Tb₂Co₆InAl₉ (P6/mmm) was studied in ML-r²SCAN, where its shear modulus equals 79 GPa.
ThIrZn (F4̄3m) was studied in ML-r²SCAN, where its shear modulus equals 25.4 GPa.